compound & symmetry & method & remark & result \\
\hline
crystalline ScVN$_2$ on a-Al$_2$O$_3$, with 2 interfacial O atoms per nm² & - & ML-r²SCAN & a learned potential made the glass; this method failed a lab check & metal gate effective work function 4.59 eV \\
ZrIr2 on CdZnTe2(110) & - & ML-r²SCAN & - & interface energy per unit area 0.94 J m-2 \\
Mg$_4$P$_3$Sc$_2$Zn$_6$ & No. 166 & ML-r²SCAN & - & electrical resistivity at 300 K 22.7 μΩ cm \\
MnAlCrO4 & Imma & ML-r2SCAN+U & without LO-TO splitting & ω$_{max}$(Γ) 718 cm^-1 \\